Estimated by a model fitted to DFT

monoclinic hafnium dioxide, $\mathrm{Nb_{Hf}}$-$\mathrm{Li_{i}}$ pair by ML-estimated HSE06 → pair binding energy (neutral pair from neutral constituents, energy released on pairing) 1.45 eV
hexagonal silicon carbide (P6$_3$mc, #186), migration of the vanadium interstitial, 4H, doubly positive by ML-estimated r2SCAN → migration barrier 2.98 eV
zircon (ZrSiO$_4$), $\mathrm{Al_{Si}}$-$\mathrm{Ti_{Si}}$ pair by ML-estimated HSE06 → pair binding energy (neutral pair from neutral constituents, energy released on pairing) 0.14 eV
β-Ga2O3 (C2/m), Sr on Ga's site next to Te on O's site by ML-estimated HSE06 → pair binding energy ($\mathrm{Sr_{Ga}}$′ + $\mathrm{Te_{O}}^{••••}$ → ($\mathrm{Sr_{Ga}}$–$\mathrm{Te_{O}}$)$^{•••}$, energy released on pairing) 2.42 eV
monoclinic IGZO (P2/m, #10), migration of the As interstitial, ordered crystalline, singly positive by ML-predicted r2SCAN → migration barrier 0.82 eV
silicon-I, $\mathrm{Be_{i}}$-$\mathrm{Li_{i}}$ pair by ML-HSE06 → pair binding energy (E$_F$ at the CBM, energy released on pairing) 0.45 eV
α-quartz GeO2 (P3121), Cl on O's site next to F on O's site by ML-HSE06 → pair binding energy ($\mathrm{Cl_{O}}^{•}$ + $\mathrm{F_{O}}$′ → ($\mathrm{Cl_{O}}$–$\mathrm{F_{O}}$)$^{×}$, energy released on pairing) 1.53 eV
wurtzite gallium(III) nitride, $\mathrm{C_{N}}$-$\mathrm{K_{i}}$ pair by estimated HSE06 → pair binding energy ($\mathrm{C_{N}}^{×}$ + $\mathrm{K_{i}}^{•}$ → ($\mathrm{C_{N}}$–$\mathrm{K_{i}}$)$^{•}$, energy released on pairing) 0.26 eV
α-aluminium oxide, $\mathrm{C_{O}}$-$\mathrm{V_{Al}}$ pair by ML-estimated HSE06 → pair binding energy ($\mathrm{C_{O}}^{•••}$ + $\mathrm{V_{Al}}$′′ → ($\mathrm{C_{O}}$–$\mathrm{V_{Al}}$)$^{•}$, energy released on pairing) 6.03 eV
baddeleyite (zirconium oxide), $\mathrm{F_{O}}$-$\mathrm{Sb_{Zr}}$ pair by ML-estimated HSE06 (remark: shallow levels aren't counted) → (0/2+) defect level above the top of the valence band 3.23 eV
wurtzite aluminum nitride, $\mathrm{Ag_{Al}}$-$\mathrm{Be_{i}}$ pair by surrogate HSE06 → pair binding energy (neutral pair from neutral constituents, energy released on pairing) 7.47 eV
2H-MoS2 (P63/mmc), Fe on Mo's site next to interstitial Ni by surrogate HSE06 → pair binding energy (neutral pair from neutral constituents, energy released on pairing) 0.07 eV